Estimates, from a fitted model

The ML-estimated volume per atom of Ni3As4(OF)6 (I-43m) is 13.10 Å³ per atom.
props['MgIr<sub>3</sub>']['ML-estimated atomic volume'] = '14.63 Å³ per atom'